Rough figures, taken from calculations and perturbed at random.

For Se substituting for As at the AlAs/GaAs(001) heterointerface (0.78×10¹⁴/cm²), we find the approximate r2SCAN segregation energy (from the interior of GaAs) to be 0.0 eV.
What does approximate HSE06 give for the migration barrier (within the (0 0 1) plane) of F migration by the vacancy mechanism in ZnO (P63mc, wurtzite, on O's site, paired with a vacancy of O, charge +3) (remark: The guest and the vacancy have formal charges of one sign, so they may repel, and be kept together only by the definition; The lowest form's or the saddle's largest moves, in the smaller cell and then in HSE06, add up to over 0.8 Å, so HSE06's value is less sure)? about 1.66 eV.
System: Al0.625Ga0.375As/In0.3125Al0.6875P on Al0.625Ga0.375As(001); functional: approximate HSE06 + spin-orbit coupling; hole barrier from the first layer into the second: about 0.56 eV.
The value we adopt for the approximate HSE06 shift of the band offsets (In0.5Ga0.5P less GaAs) of the Bi-for-As or Bi-for-P substitution at the heterointerface of In0.5Ga0.5P on (001)-oriented GaAs (1.56×10¹⁴/cm²) is 0.0 eV.
The approximate HSE06 value of the binding energy (positive if they attract) (Ba_Hf(0) + N_O(+2) → Ba_Hf–N_O(+2)) for Ba on Hf's site next to N on O's site in monoclinic HfO2 (P21/c) (remark: the host may rearrange around Ba_Hf(0)) is about 2.99 eV.
The approximate r2SCAN+rVV10 data give the work of separation for SrMoO4 (001) with a Cu (111) overlayer (remark: this method failed a lab check: a work of adhesion's change between two substrates) as about 0.48 J/m².
If approximate HSE06 is used for the interface of Si0.5Ge0.5 on Ge(001) (remark: the alloy is an ordered stand-in), the resulting valence band offset (Si0.5Ge0.5 less Ge) is 0.0 eV.
What does approximate HSE06 + spin-orbit coupling give for the segregation energy from the bulk of sample 6 of the contact of amorphous Ti0.50Si0.50 on silicon with Si replaced by Ga at plane 4, site 1 (4 Si neighbours)? about -0.23 eV.
